README: all listed values are machine-learned estimates of what the stated method would give and should not be cited as calculations or measurements. Some random noise has been added.

ML-predicted DFT-HSE06 puts the E_bind (positive = bound) for neutral defects for a complex of Co incorporated on the Si sublattice and vanadium in an interstitial position in zinc blende Si0.5Ge0.5 (long-range-ordered alloy) at 2.8 eV.
Checked the ML-predicted DFT-r2SCAN minimum segregation energy (interface minus semiconductor interior, at the most favourable site) for Sn at a site normally held by Si at the interface between Hf5Sn3 (relaxed from COD 1523285) and SiGe(100) (remark: an idealized interface) and got -0.5 eV.
The binding energy of the complex for neutral defects (> 0 is attractive) that ML-predicted DFT-HSE06 assigns to Bi on Ge's site next to Na on Ge's site in zinc-blende SiGe (F-43m, an ordered alloy) is about 2.25 eV.
For a system consisting of P occupying one Ge site placed at the amorphous HfO2-on-Ge(100) interface (remark: an idealized interface; a learned potential made the glass), the ML-predicted DFT-r2SCAN segregation energy (minimum dopant energy over interface sites minus its energy within the semiconductor) is -1.3 eV.
Question: For the Al–As complex (Al_i–As_Si) in zinc blende Si0.5Ge0.5 (F-43m, chemically ordered alloy), what is the pair binding energy (isolated defects minus complex) for neutral pair from neutral constituents in ML-predicted DFT-HSE06? Answer: 0.4 eV.
We consider CuAu(101) bonded to Ni2Si(210) with 0.78 ML of C in between (remark: not checked against measurements), for which the ML-predicted DFT-r2SCAN film-substrate work of separation (including relaxation, with the impurity remaining on the surface where it is more stable) is 0.91 J/m2.
The dopant segregation energy (best interface site relative to the semiconductor interior, negative if the interface is preferred) for the ZrVSi (relaxed from COD 9008332)/SiGe(100) heterointerface hosting a substitutional Te atom (remark: an idealized interface), according to ML-predicted DFT-r2SCAN, is -2.4 eV.
For the Ag(111)/LaAlO3(10-14) interface after the addition of 2/3 ML of N (remark: this method failed a lab check: a work of adhesion's change between two substrates), the work of separation (relaxed separated slabs minus the joined interface, per unit area, with the impurity on its preferred side) at the ML-predicted r2SCAN+rVV10 level of theory is 0.4 J/m2.
The value we adopt for the ML-predicted DFT-HSE06 binding energy Eb for neutral pair from neutral constituents (positive = bound) of a N_i-V_S pair in cubic ZnS is 5.79 eV.
Applied to an O–vacancy defect pair (O_Ge–V_Ge) in zinc-blende SiGe (ordered arrangement of the alloy atoms), ML-predicted DFT-HSE06 gives the binding energy (positive if they attract) (between neutral defects) as 1.9 eV.
Result for an overlayer of Mg(0001) on Ti-terminated Ti2GaC(0001) with Cl at 8.8 atoms per nm² at the buried interface (remark: this method has passed no lab check, and failed one on pairs that react), ML-predicted r2SCAN+rVV10 level, film-substrate work of separation (including relaxation, with the impurity remaining on the surface where it is more stable): 0.50 J/m2.
For the Eb for neutral defects (positive means attraction) of Ni(Ge)-H(i) in diamond-cubic germanium, ML-predicted DFT-HSE06 yields about 1.73 eV.
With ML-predicted DFT-r2SCAN, the segregation energy (negative when the best interface site is more stable than a site inside the semiconductor) for N on a host lattice site at the plane of contact between WGe2 and Si(111) (remark: an idealized interface) is -1.4 eV.
The interfacial work of separation that ML-predicted DFT-r2SCAN assigns to tungsten carbide-type TaN(10-10) coated with TiN(001), with 7.1e14 Cr atoms per square centimetre at the boundary (remark: not checked against measurements) is about 2.2 J/m2.
Based on ML-predicted DFT-r2SCAN, the segregation energy per dopant atom for an interface between HfRh3 and Si(110) containing one Co atom in an interstitial position (remark: an idealized interface) is estimated at about -2.5 eV.
